Estimates, from a fitted model

For each compound: ML-estimated Debye temperature [K]; ML-estimated bulk modulus B [GPa]; ML-estimated rigidity modulus [GPa]
Ti$_{2}$BS is 650, 164, 110
CrTe$_{0.0289}$S$_{0.9341}$ is 350, 84, 36
KDy6HS10 is 260, 64, 32
SrTl$_{2}$Pb$_{2}$ is 110, 34.7, 10
SrNi2 is 250, 83, 32
Hg$_{2}$Mo$_{2}$O$_{7}$ is 240, 70, 26
PtNi$_{2}$ is 350, 217, 80
CaKAs (P63/mmc) is 260, 30.1, 16